Estimates for ideal, clean interfaces

compound  functional  remark  result
cubic HfPdSn(100)/sodalite-type Ca₄Al₆O₁₃(100) interface  ML-r²SCAN+rVV10  -  ideal work of separation (W_sep) 1.3 J/m²
cubic Laves phase LuIr₂(100)/hexagonal Nb₅N₆(101̄0) interface  ML-r²SCAN+rVV10  -  ideal work of separation (W_sep) 4.3 J/m²
hexagonal NbN(101̄0)/monoclinic HfZrO₄(001) [ferroelectric hafnia (100)] interface  ML-r²SCAN+rVV10  this method failed a lab check: work of separation  ideal work of separation (W_sep) 0.9 J/m²
trigonal TiSe₂(0001)/cubic ScPt₃(111) interface  ML-r²SCAN+rVV10  -  ideal work of separation (W_sep) 1.5 J/m²
cubic LuPd(110)/hexagonal YGa₂(101̄1) interface  ML-r²SCAN+rVV10  -  ideal work of separation (W_sep) 2.2 J/m²
hexagonal NiSb(101̄1)/cubic HfRu(110) interface  ML-r²SCAN+rVV10  -  ideal work of separation (W_sep) 3.1 J/m²
rhombohedral B₁₃C₂(0001)/trigonal HfSe₂(0001) interface  ML-r²SCAN+rVV10  this method failed a lab check: work of separation  ideal work of separation (W_sep) 0.7 J/m²
film of Ca(111) on orthorhombic perovskite-structured YAlO₃(001)  ML-r²SCAN+rVV10  this method failed a lab check: a work of adhesion's change between two substrates  separation work 1.1 J/m²